Surrogate-model predictions

{"formula": "face-centered cubic Au (100)/cubic RhSi (110) interface", "xc": "estimated r2SCAN+rVV10", "work of separation [J/m²]": 2.59}
{"formula": "monoclinic TaSb2 (20-1)/hexagonal BaAg5 (10-10) interface", "xc": "estimated r2SCAN+rVV10", "work of separation [J/m²]": 1.65}